ML-r2SCAN predicts that lanthanum vanadium boride (LaVB4) (space group P6/mmm) has a bulk elastic modulus of 197 GPa. ML-HSE06 gives GdKSb4S12 (space group C2/c) a predicted VBM–CBM gap of 2.35 eV. ML-r2SCAN predicts that CaAuGaO4 (space group P21/c) has a hole eff. mass of 2.37 m_0. ML-r2SCAN gives the phosphorus–selenium anti-site defect pair in Ce4PPd5PtSe17 (space group Pm) (charge: 0) a formation energy of a close antisite pair of 0.76 eV. ML-HSE06 predicts that Ti22H12Sb4 (space group P-1) has a predicted VBM–CBM gap of 0.00 eV. ML-HSE06 + spin-orbit coupling predicts that In0.0625Al0.9375As/In0.5Al0.5As0.5625P0.4375 on Ge(110) (remark: this method failed a lab check) has a conduction band offset ΔE_c (positive if lower in the first layer) of 0.01 eV. ML-r2SCAN+rVV10 predicts that the (0 0 1) surface of Zn3SeTe2 (space group Cc) has an ionization potential of 5.51 eV. ML-r2SCAN gives the (1 0 0) surface of intermetallic Ti2MnMg (space group P4/mmm) an electron work function of 3.46 eV. ML-r2SCAN+rVV10 predicts that SrBrCl (space group C2/c) (at 300 K) has an isotopically pure κ_ph of 1.20 W/m-K. ML-r2SCAN+rVV10 predicts that cubic cobalt aluminide (110) on a cubic beryllium sulfide (110) substrate (remark: this method failed a lab check) has a W_sep of 1.06 J m-2. ML-r2SCAN+rVV10 gives Ba2GeSi (space group Amm2) a predicted VBM–CBM gap of 0.00 eV. ML-HSE06 + spin-orbit coupling predicts that the gallium antimonide/In0.4375Al0.5625As0.4375Sb0.5625 interface on GaSb(001) (remark: this method failed a lab check) has a conduction band offset ΔE_c (positive if lower in the first layer) of 0.06 eV.